Estimates, from a fitted model

For each compound: ML-estimated band gap [electron volts]; ML-estimated shear modulus [GPa]; ML-estimated volume per atom [Å³]; ML-estimated Debye temperature [K]; ML-estimated enthalpy of formation from the elements [eV/at.]
Sn₇Ag₃Ba₂I₃O₂₈ = 2.67 41.4 14.20 331 -1.4
Fe₅TlSe₈ (C2/m, monoclinic) = 0.49 18.9 21.0 213 -0.38
Sr₂ErTb₀.₇₅Dy₀.₂₅Se₅ = 2.16 28.2 27.2 230 -2.2
Ta₃Si₃Br₁₄ = 1.45 9.9 28.5 145 -0.9
RbDyCdTe3 = 1.77 12.7 35.3 144 -1.2
Bi₆Na₂Ba₃O₁₃ = 2.89 24.9 18.11 228 -1.8
Rh₂MoMgO₇ = 1.47 57 11.22 425 -1.7
Ca₂.₄Er₁.₆Bi₃ = 0.19 26.8 30.5 186 -1.0
La₀.₉₉Ce₀.₀₁I₃ = 3.26 12.2 38.4 144 -1.8
BeLa₂O₄ = 5.47 64 13.23 422 -3.5
Na₃Sb₀.₈₆S₄As₀.₁₄ = 2.84 9.0 23.3 224 -0.9
P2Mn = 0.38 130 13.29 709 -0.46
Mn0.07TeSn0.93 = 0.25 20.7 31.2 194 -0.30
Cd₃Cs₂O₄ = 2.52 20.6 19.35 212 -1.3
Ba₁.₇₅Pb₀.₂₅CaB₂O₆ = 4.30 36.5 14.07 356 -3.0
Ti₂Pr₂S₇ = 0.79 35.7 20.8 323 -1.9